Estimates, from a fitted model

compound | ML-estimated low-frequency dielectric constant
RbHg3I7 12.6
CeNbO6Ti 38.4
CeTiSbO6 24.2
GaAs0.81Sb0.19 13.9
Ca4Ta2O9 15.0
LiTaNiO4 15.2
Mn2O5F4 6.0
Ba3GdNb3O12 39.2
SmH6N3O9 (space group P-1) 5.8
Ba1.92Nd0.04Ce0.04MgGe2O6.8S0.2 9.0
Sr0.8Ca3.2LaB3O10 11.4
Tl0.3Li0.7Br 17.4
KSCP 7.4
AsMnO3 10.0
Rb3LaTb3InS9 12.4
PdS2O5 (space group C2/c) 5.5
K4Cl2O (space group I4/mmm) 7.8
SnBiAsS2 43.2
HfSnO4 15.7
Ba2YbNbFe0.0011Ce0.0169O6.04 34.6